These calculated values have been blurred a little, so none is exact.

Entry for Se for Si in plane 1 (site 1, with 4 Si as neighbours) at a contact of amorphous Ti0.33Si0.67 on Si, sample 2: approximate r²SCAN (VASP, relaxed) segregation energy from the bulk = about -1.53 eV.
The approximate HSE06 binding energy (positive if they attract) (between neutral defects) for the tin-calcium pair (Sn_Ga–Ca_Ga) in hexagonal gallium nitride is about 3.5 eV.
If approximate PBE0 is used for C on O's site next to N on O's site in monoclinic HfO2 (P21/c) (remark: C_O–N_O(+7) may not be converged; the host may rearrange around C_O(+6); C_O(+6) may not be converged; a level of C_O–N_O may be missing), the resulting binding energy (positive if they attract) (C_O(+6) + N_O(+1) → C_O–N_O(+7)) is 0.36 eV.
Note on the 2D heterostructure PtSTe/HfSe2: electron barrier from the lower sheet into the upper with approximate r²SCAN+rVV10 with HSE06 band edges is 0.9 eV.
Estimated segregation energy per defect for the C-doped Ru (10-14) GB (interstitial site 1) (approximate r2SCAN): about -1.76 eV.
System: InN(11-20) (P63mc) on InGaP2(100) (P-4m2) [zincblende (110)]; functional: approximate r²SCAN+rVV10; work of separation: about 1.69 J/m².
With exchange and correlation described by approximate HSE06, the transition level above valence band (-2/-3) for the vacancy-vacancy pair (V_O–V_O) in hexagonal lanthana (#164) is about 4.67 eV.
Our approximate HSE06 estimate of the binding energy (positive if they attract) (N_O(0) + v_O(+2) → N_O–v_O(+2)) for the vacancy-nitrogen pair (V_O–N_O) in alpha-quartz germania (#152) (remark: N_O–v_O(+2) has rearranged away from the named sites; a lower state of N_O–v_O(+2) may be missing) is about 0.68 eV.
Note that the approximate r²SCAN with HSE06 band edges electron barrier for F-terminated diamond(110) with a Pd2B overlayer (remark: this method failed its lab check) is about 0.5 eV.
Based on approximate HSE06, the binding energy (positive if they attract) (between neutral defects) for the zirconium-sulfur pair (Zr_Hf–S_O) in baddeleyite-type hafnia is estimated at about -0.16 eV.
Turning to crystalline MoTa on amorphous HfSiO4 with 2 O/nm² between them (remark: a learned potential made the glass), the approximate r2SCAN unrelaxed work of separation amounts to about 1.95 J/m².
In the case of the vacancy-calcium pair (V_O–Ca_Zr) in m-zirconium dioxide, the binding energy (positive if they attract) (Fermi level at the conduction band's bottom) from approximate HSE06 is about -0.14 eV.
When Ca on Zr's site next to F on O's site in monoclinic ZrO2 (P21/c) (remark: the host may rearrange around Ca_Zr(0)) is treated with approximate HSE06, the binding energy (positive if they attract) (between neutral defects) is about 4.34 eV.
According to approximate r2SCAN, the lowest energy found relative to the nearest pair (charge +3, 3.57 Å apart) for F on O's site next to a vacancy of O in rhombohedral LaAlO3 (R-3c) equals 0.03 eV.
The migration barrier (in all three dimensions) that approximate r2SCAN assigns to nitrogen interstitial migration in bixbyite scandia (+3 charge state) is about 0.56 eV.
Note on the nitrogen-fluorine pair (N_O–F_O) in anatase titanium dioxide (#141): metastable transition level below conduction band (+4/+3) with approximate HSE06 is 2.1 eV.
Result for the chlorine-carbon pair (Cl_i–C_Si) in diamond cubic silicon (remark: the host may rearrange around C_Si–Cl_i(0)), approximate HSE06 level, transition level above valence band (+1/0): 1.19 eV.
The transition level above valence band (0/-1) for the lithium-boron pair (Li_Al–B_Al) in wurtzite aluminum nitride, according to approximate r2SCAN, is 0.7 eV.
